# Output of a DFT surrogate for known or invented materials (not calculations)

With ML-r2SCAN+rVV10, we obtain for melt-quenched amorphous TiZrSiOx (Ti:Zr:Si = 45:29:26) (remark: a learned potential made the glass) a formation energy of -3.3 eV/atom.
Calculations on melt-quenched amorphous Al₀.₅₉Ti₀.₃₃Hf₀.₀₈O₁.₇ with ML-r2SCAN+rVV10 (remark: a learned potential made the glass) yield a formation energy of -3.3 eV/atom.
Calculations on melt-quenched amorphous Si₀.₅₈N₀.₃₆O₀.₀₆ (density 2.909 g/cm³) with ML-r2SCAN+rVV10 (remark: a learned potential made the glass) yield a formation energy of -0.8 eV/atom.
Calculations on amorphous As88Zr12 oxide with ML-r2SCAN+rVV10 (remark: a learned potential made the glass) yield a formation energy of -1.7 eV/atom.
Calculations on amorphous As37Ge23Se40 with ML-r2SCAN+rVV10 (remark: a learned potential made the glass) yield a formation energy of 0.0 eV/atom.
Calculations on a-Fe₀.₈₃B₀.₀₉Cr₀.₀₈ with ML-DFT (r2SCAN) (remark: a learned potential made the glass) yield a formation energy of 0.2 eV/atom.
With ML-r2SCAN+rVV10, we obtain for amorphous Zn75S25 oxide (remark: a learned potential made the glass) a formation energy of -1.8 eV/atom.
With ML-r2SCAN+rVV10, we obtain for melt-quenched amorphous Zr₀.₄₉Ta₀.₃₈Y₀.₀₉H₀.₀₄ (density 2.229 g/cm³) (remark: a learned potential made the glass) a formation energy of 0.3 eV/atom.
Calculations on melt-quenched amorphous Se₀.₆₇Ga₀.₁₈Si₀.₁₂In₀.₀₃ with ML-r2SCAN+rVV10 (remark: a learned potential made the glass) yield a formation energy of -0.4 eV/atom.
Calculations on melt-quenched amorphous Ta₀.₆Te₀.₂₅W₀.₁₅O₂.₄₅ with ML-r2SCAN+rVV10 (remark: a learned potential made the glass) yield a formation energy of -2.5 eV/atom.
Calculations on melt-quenched amorphous Te₀.₈₅Ga₀.₀₉Ge₀.₀₆ with ML-r2SCAN+rVV10 (remark: a learned potential made the glass) yield a formation energy of 0.0 eV/atom.
Calculations on melt-quenched amorphous S₀.₅₄Si₀.₃₃Se₀.₁₃ with ML-r2SCAN+rVV10 (remark: a learned potential made the glass) yield a formation energy of -0.6 eV/atom.
Calculations on melt-quenched amorphous Mg₀.₅₄Si₀.₃Y₀.₁₆O₁.₃₈ with ML-r2SCAN+rVV10 (remark: a learned potential made the glass) yield a formation energy of -3.2 eV/atom.
Calculations on melt-quenched amorphous Se₀.₆₆Ga₀.₂₁Zr₀.₁₃ with ML-r2SCAN+rVV10 (remark: a learned potential made the glass) yield a formation energy of -0.7 eV/atom.
Calculations on a-Ni₀.₇₈P₀.₂₂ with ML-DFT (r2SCAN) (remark: a learned potential made the glass) yield a formation energy of -0.3 eV/atom.
With ML-r2SCAN+rVV10, we obtain for amorphous Si41In30Te29 (remark: a learned potential made the glass) a formation energy of 0.0 eV/atom.
Calculations on amorphous Co59Ca37B4 oxide with ML-r2SCAN+rVV10 (remark: a learned potential made the glass) yield a formation energy of -2.2 eV/atom.
With ML-r2SCAN+rVV10, we obtain for melt-quenched amorphous Sb₀.₆₆Ge₀.₂₆Te₀.₀₈ (remark: a learned potential made the glass) a formation energy of 0.1 eV/atom.
Calculations on melt-quenched amorphous Si₀.₆₁Al₀.₂₃Zr₀.₁₆O₁.₈₉ with ML-r2SCAN+rVV10 (remark: a learned potential made the glass) yield a formation energy of -3.1 eV/atom.
Calculations on amorphous Zr61Lu23Y12Al4 oxynitride with 32% N with ML-r2SCAN+rVV10 (remark: a learned potential made the glass) yield a formation energy of -3.0 eV/atom.
With ML-r2SCAN+rVV10, we obtain for melt-quenched amorphous Sr₀.₇₄Hf₀.₂₆O₁.₂₆ (remark: a learned potential made the glass) a formation energy of -3.3 eV/atom.
With ML-r2SCAN+rVV10, we obtain for amorphous Si0.59Y0.34Ta0.07Ox (remark: a learned potential made the glass) a formation energy of -3.3 eV/atom.
Calculations on amorphous W94Mg6 oxynitride with 95% N with ML-r2SCAN+rVV10 (remark: a learned potential made the glass) yield a formation energy of -0.6 eV/atom.
Calculations on amorphous Zr78Zn10Nb6Te6 oxide with ML-r2SCAN+rVV10 (remark: a learned potential made the glass) yield a formation energy of -3.3 eV/atom.
Calculations on a-Co₀.₅B₀.₂₆W₀.₁₄Ti₀.₁ with ML-DFT (r2SCAN) (remark: a learned potential made the glass) yield a formation energy of -0.1 eV/atom.
Calculations on melt-quenched amorphous Ti₀.₄₆La₀.₂₉Ta₀.₂₂Ga₀.₀₃O₁.₉₅ with ML-r2SCAN+rVV10 (remark: a learned potential made the glass) yield a formation energy of -3.4 eV/atom.
Calculations on amorphous Al90Zr10 oxynitride with 41% N with ML-r2SCAN+rVV10 (remark: a learned potential made the glass) yield a formation energy of -2.4 eV/atom.
Calculations on melt-quenched amorphous P₀.₅₈Mg₀.₂₆Al₀.₁₆O₁.₉₅ with ML-r2SCAN+rVV10 (remark: a learned potential made the glass) yield a formation energy of -2.7 eV/atom.
With ML-r2SCAN+rVV10, we obtain for amorphous Nb65Ge35 oxide (remark: a learned potential made the glass) a formation energy of -2.5 eV/atom.
Calculations on a-Co₀.₈₃Zr₀.₁B₀.₀₇ with ML-DFT (r2SCAN) (remark: a learned potential made the glass) yield a formation energy of 0.0 eV/atom.
Calculations on a-Fe₀.₆₇Co₀.₂₃Nb₀.₁ with ML-DFT (r2SCAN) (remark: a learned potential made the glass) yield a formation energy of 0.1 eV/atom.
Calculations on amorphous Te43Al22Zr20Lu15 oxide with ML-r2SCAN+rVV10 (remark: a learned potential made the glass) yield a formation energy of -2.4 eV/atom.